According to ML-HSE, tetragonal strontium molybdenum oxide (SrMoO4) (No. 88) has a high-frequency dielectric constant of 3.37. According to ML-r2SCAN and r2SCAN+rVV10, K2PrSbS4 (Cm) has a high-frequency dielectric constant of 5.57. At the ML-r2SCAN+rVV10 level, amorphous P35B26Si23Fe16 oxide (remark: a learned potential made the glass) shows a ΔEf of -2.52 eV per atom. According to ML-r2SCAN+rVV10, monoclinic Na2Cd2Te2S (No. 12) has an average electron effective mass of 0.222 m_0. According to ML-r2SCAN+rVV10 with HSE06 band edges, P4/nmm SrTiN2(001) on P-4m2 InGaSb2(100) [zincblende (110)] has a valence band offset Ev(SrTiN2) − Ev(InGaSb2) of -0.52 eV. According to ML-r²SCAN, HfTiBiP (P-3m1) has a formation energy of -0.90 eV per atom. According to an ML model of a dielectric-dependent hybrid+SOC, the β-(Al0.625Ga0.375)2O3/β-(Al0.25Ga0.75)2O3 heterojunction, pseudomorphic on β-Al0.75Ga1.25O3(001) (remark: this method failed a lab check) has a valence band offset Ev(β-Al1.25Ga0.75O3) − Ev(β-Al0.5Ga1.5O3) of -0.21 eV. At the ML-r²SCAN level, amorphous Si49La44Ta7 oxynitride with 40% N (remark: a learned potential made the glass) shows a formation energy E_f of -2.52 eV per atom. At the ML-PBEsol+SOC level, tetragonal ScCN2 (No. 123) shows a bulk resistivity at room temperature of 21.8 micro-ohm cm. According to ML-r²SCAN, non-crystalline N51Ti49 (remark: a learned potential made the glass; the modulus is about 15% above a fully relaxed glass's) has a modulus of elasticity of 205 GPa. According to ML-r2SCAN+rVV10 with HSE06 band edges, tetragonal Sm2O2Te (101) on trigonal La2O3 (0001), fit 2 (remark: 4f levels left out) has a valence band offset Ev(Sm2O2Te) − Ev(La2O3) of 2.52 eV. According to ML-r2SCAN+D3, amorphous As39Ga11Si6Se31Te13 (remark: a learned potential made the glass) has a formation energy E_f of -0.12 eV per atom.